Surrogate-model predictions

ML-predicted r2SCAN run on tetragonal ZrO2, Na in interstitial configuration, q = +1 finished: migration energy = 2.03 eV